Estimated by a model fitted to DFT

Rh2P (100)/Ba2CaWO6 (110) interface by ML-predicted r2SCAN+rVV10 (remark: this method failed a lab check: work of separation) => interfacial work of separation 1.7 J/m^2
TiW (110) [bcc (110)]/Ni3P (110) interface by ML-predicted r2SCAN+rVV10 => interfacial work of separation 4.3 J/m^2